# Learned estimates of DFT results for known or invented materials

Ca-Au-Al compound Ca2AuAl7 (P4mm), neutral Au vacancy (VAu), Au-rich / ML-r²SCAN / formation energy E_f: 2.25 eV
Hf7Ge(CN2)16 (C2), neutral N vacancy, N-rich / ML-r²SCANh / formation energy E_f: 2.12 eV
calcium silver antimonide (Ca2Ag12Sb7) (P-6), neutral Sb vacancy (VSb), Sb-rich / ML-r²SCAN / formation energy E_f: 0.42 eV
barium molybdenum oxide (BaMoO4) (Pna21), neutral O vacancy (VO), O-rich / ML-r²SCAN+U / formation energy E_f: 4.80 eV
lithium indium selenide (LiIn5Se8) (F-43m), neutral Li vacancy (VLi), Li-rich / ML-r²SCAN+rVV10 / formation energy E_f: 3.08 eV
iridium lead antimonide (Ir5PbSb3) (Fmmm), neutral Ir vacancy (VIr), Ir-rich / ML-r²SCAN / formation energy E_f: -0.18 eV
BaSr3Hf4O12 (Pm), neutral O vacancy, O-rich / ML-r²SCAN / formation energy E_f: 7.10 eV
europium zinc silicide (EuZnSi) (Pnma), neutral Eu vacancy (VEu), Eu-rich / ML-r²SCAN / formation energy E_f: 2.77 eV
sodium calcium zirconium nitride (NaCa3Zr4N8) (R-3m), neutral N vacancy (VN), N-rich / ML-r²SCAN / formation energy E_f: -0.41 eV
Na2Ga5Ag3Mg2Co2S14 (C222), neutral Ag vacancy (VAg), Ag-rich / ML-r²SCAN / formation energy E_f: 0.91 eV
iron rhenium carbide (Fe2ReC) (P63/mmc), neutral C vacancy (VC), C-rich / ML-r²SCAN / formation energy E_f: 0.45 eV
FeGa(AsO4)2 (I-4), neutral O vacancy (VO), O-rich / ML-r²SCAN+U / formation energy E_f: 2.68 eV
ZnSnSe2 (P21/c), neutral Zn vacancy, Zn-rich / ML-r²SCAN+rVV10 / formation energy E_f: 2.28 eV
Ho-In-Al compound Ho5In3Al (P63/mcm), neutral Al vacancy (VAl), Al-rich / ML-r²SCAN / formation energy E_f: 1.32 eV
strontium calcium aluminum oxide (SrCaAl3O8) (R-3), neutral Ca vacancy (VCa), Ca-rich / ML-r²SCAN / formation energy E_f: 9.44 eV
strontium gallium silicide (SrGa2Si2) (P-3m1), neutral Ga vacancy (VGa), Ga-rich / ML-r²SCAN / formation energy E_f: 1.49 eV
HfTa2Fe2W12Os2 (C2/m), neutral Hf vacancy (VHf), Hf-rich / ML-r²SCAN / formation energy E_f: 4.13 eV
gallium ruthenium oxide (Ga3RuO6) (R3), neutral O vacancy (VO), O-rich / ML-r²SCAN / formation energy E_f: 4.28 eV
La4As3Se (Cmmm), neutral Se vacancy, Se-rich / ML-r²SCAN / formation energy E_f: 5.08 eV
strontium yttrium titanium nitride (SrYTi4N7) (P63mc), neutral N vacancy (VN), N-rich / ML-r²SCAN / formation energy E_f: 2.23 eV
Sc3InO2 (Pmmn), neutral O vacancy, O-rich / ML-r²SCAN / formation energy E_f: 6.48 eV
MgNb2O6 (P42/mnm), neutral O vacancy, O-rich / ML-r²SCAN / formation energy E_f: 5.76 eV
Sc-Pd compound ScPd (Cmcm), neutral Sc vacancy (VSc), Sc-rich / ML-r²SCAN / formation energy E_f: 2.81 eV
Zr-Pt-Ga compound ZrPt5Ga (P4/mmm), neutral Pt vacancy (VPt), Pt-rich / ML-PBEsol / formation energy E_f: 1.52 eV